alpha-W, dilute Sn dopant
functional: ML-DFT (r2SCAN)
heat of solution from its element: 1.84 eV

face-centered cubic Au, dilute Sn dopant
functional: ML-DFT (r2SCAN)
heat of solution from its element: 0.10 eV